ML estimates:

Q: What does ML-HSE06 + SOC give for the interface of InxAl1−xAs (x = 0.5) with Si1−xGex (x = 0.96875) on a (110) Ge substrate (remark: this method failed a lab check)?
A: The CBM of Si0.03125Ge0.96875 relative to In0.5Al0.5As is -0.03 eV.

Task: estimate the ML-HSE06 + SOC result for InAs/Al0.1875Ga0.8125Sb on InP(001) (remark: this method failed a lab check).
Answer: CBM of Al0.1875Ga0.8125Sb relative to InAs 1.08 eV

Task: estimate the ML-HSE06 + SOC result for the interface of In0.5Al0.5As0.4375P0.5625 with AlxGa1−xSb (x = 0.375) on a (001) InP substrate (remark: this method failed a lab check).
Answer: CBM of Al0.375Ga0.625Sb relative to In0.5Al0.5As0.4375P0.5625 0.21 eV

Q: What does ML-HSE06 + SOC give for the interface of InP1−xSbx (x = 0.375) with In0.3125Al0.6875As0.75Sb0.25 on a (110) AlP0.1875Sb0.8125 substrate (remark: this method failed a lab check)?
A: The CBM of In0.3125Al0.6875As0.75Sb0.25 relative to InP0.625Sb0.375 is 0.37 eV.

Q: What does ML-HSE06 + SOC give for the interface of InxGa1−xAs (x = 0.6875) with AlxGa1−xAs (x = 0.8125) on a (001) InP substrate (remark: this method failed a lab check)?
A: The CBM of Al0.8125Ga0.1875As relative to In0.6875Ga0.3125As is 0.79 eV.

Q: What does ML-HSE06 + SOC give for Al0.3125Ga0.6875As0.875P0.125/Al0.9375Ga0.0625As on In0.75Al0.25As(001) (remark: this method failed a lab check)?
A: The CBM of Al0.9375Ga0.0625As relative to Al0.3125Ga0.6875As0.875P0.125 is 0.16 eV.

Task: estimate the ML-HSE06 + SOC result for the interface of In0.375Ga0.625As0.875Sb0.125 with GaAs1−xPx (x = 0.5625) on a (001) GaP substrate (remark: this method failed a lab check).
Answer: CBM of GaAs0.4375P0.5625 relative to In0.375Ga0.625As0.875Sb0.125 0.56 eV

Task: estimate the ML-HSE06 + SOC result for the interface of GaAs1−xPx (x = 0.1875) with InAs1−xPx (x = 0.5625) on a (110) In0.27Ga0.73As substrate (remark: this method failed a lab check).
Answer: CBM of InAs0.4375P0.5625 relative to GaAs0.8125P0.1875 -0.09 eV

Task: estimate the ML-HSE06 + SOC result for the interface of In0.625Al0.375As0.4375P0.5625 with AlxGa1−xAs (x = 0.875) on a (001) InP substrate (remark: this method failed a lab check).
Answer: CBM of Al0.875Ga0.125As relative to In0.625Al0.375As0.4375P0.5625 0.07 eV

Task: estimate the ML-HSE06 + SOC result for the interface of In0.25Al0.3125Ga0.4375N with MgxZn1−xO (x = 0.3125) on a (10−10) GaN substrate (remark: this method failed a lab check).
Answer: CBM of Mg0.3125Zn0.6875O relative to In0.25Al0.3125Ga0.4375N 0.32 eV

Task: estimate the ML-HSE06 + SOC result for GaAs0.4375Sb0.5625/Al0.3125Ga0.6875Sb on InAs0.5625P0.4375(110) (remark: this method failed a lab check).
Answer: CBM of Al0.3125Ga0.6875Sb relative to GaAs0.4375Sb0.5625 0.59 eV

Q: What does ML-HSE06 + SOC give for the interface of InxGa1−xAs (x = 0.3125) with InxGa1−xAs (x = 0.25) on a (001) GaAs substrate (remark: this method failed a lab check)?
A: The CBM of In0.25Ga0.75As relative to In0.3125Ga0.6875As is 0.05 eV.

Task: estimate the ML-HSE06 + SOC result for the interface of InxGa1−xAs (x = 0.6875) with ZnTe on a (001) InP substrate (remark: this method failed a lab check).
Answer: CBM of ZnTe relative to In0.6875Ga0.3125As 1.49 eV

Q: What does ML-HSE06 + SOC give for Hg0.5625Zn0.4375S/In0.25Ga0.75P on GaAs(110) (remark: this method failed a lab check)?
A: The CBM of In0.25Ga0.75P relative to Hg0.5625Zn0.4375S is 1.02 eV.

Task: estimate the ML-HSE06 + SOC result for AlAs0.4375Sb0.5625/In0.1875Al0.0625Ga0.75As on In0.625Al0.375As(001) (remark: this method failed a lab check).
Answer: CBM of In0.1875Al0.0625Ga0.75As relative to AlAs0.4375Sb0.5625 -0.78 eV

Q: What does ML-HSE06 + SOC give for the interface of In0.5Ga0.5As0.375P0.625 with Al0.0625Ga0.9375As0.8125Sb0.1875 on a (110) GaAs substrate (remark: this method failed a lab check)?
A: The CBM of Al0.0625Ga0.9375As0.8125Sb0.1875 relative to In0.5Ga0.5As0.375P0.625 is 0.07 eV.

Task: estimate the ML-HSE06 + SOC result for the interface of Si1−xSnx (x = 0.09375) with Si1−xGex (x = 0.84375) on a (110) Si0.5Ge0.5 substrate (remark: this method failed a lab check).
Answer: CBM of Si0.15625Ge0.84375 relative to Si0.90625Sn0.09375 0.33 eV

Task: estimate the ML-HSE06 + SOC result for the interface of CdSe with Zn0.5Mg0.5Se0.125Te0.875 on a (001) GaSb substrate (remark: this method failed a lab check).
Answer: CBM of Zn0.5Mg0.5Se0.125Te0.875 relative to CdSe 1.41 eV

Q: What does ML-HSE06 + SOC give for the interface of In0.3125Al0.6875As0.8125Sb0.1875 with InxGa1−xAs (x = 0.9375) on a (001) GaAs0.25Sb0.75 substrate (remark: this method failed a lab check)?
A: The CBM of In0.9375Ga0.0625As relative to In0.3125Al0.6875As0.8125Sb0.1875 is -0.91 eV.

Q: What does ML-HSE06 + SOC give for the interface of In0.125Al0.25Ga0.625P with Sn on a (001) Si0.75Ge0.25 substrate (remark: this method failed a lab check)?
A: The CBM of Sn relative to In0.125Al0.25Ga0.625P is -0.18 eV.

Q: What does ML-HSE06 + SOC give for the interface of InxGa1−xAs (x = 0.875) with In0.5Al0.375Ga0.125As on a (001) Al0.375Ga0.625P substrate (remark: this method failed a lab check)?
A: The CBM of In0.5Al0.375Ga0.125As relative to In0.875Ga0.125As is 0.48 eV.

Task: estimate the ML-HSE06 + SOC result for the interface of InxGa1−xAs (x = 0.5) with MgS1−xSex (x = 0.75) on a (001) Al0.0625Ga0.9375As substrate (remark: this method failed a lab check).
Answer: CBM of MgS0.25Se0.75 relative to In0.5Ga0.5As 0.79 eV

Q: What does ML-HSE06 + SOC give for the interface of Al0.3125Ga0.6875P0.75Sb0.25 with Si1−xGex (x = 0.96875) on a (110) GaAs substrate (remark: this method failed a lab check)?
A: The CBM of Si0.03125Ge0.96875 relative to Al0.3125Ga0.6875P0.75Sb0.25 is -0.22 eV.

Task: estimate the ML-HSE06 + SOC result for the interface of Si1−xGex (x = 0.9375) with AlP1−xSbx (x = 0.5) on a (110) Si0.75Ge0.25 substrate (remark: this method failed a lab check).
Answer: CBM of AlP0.5Sb0.5 relative to Si0.0625Ge0.9375 -0.40 eV